ML estimates for materials that may not exist:

With ML-r2SCAN+U, we obtain for rhombohedral K2 Li1 O4 V1 (space group R-3m) a net magnetization of 0.005 T.